monoclinic Sn2Ge2RuSe4S2 (space group P21, No. 4) by ML-r²SCAN+rVV10 => isotopically pure average lattice thermal conductivity at 300 K (r2SCAN, BTE) 3 W m-1 K-1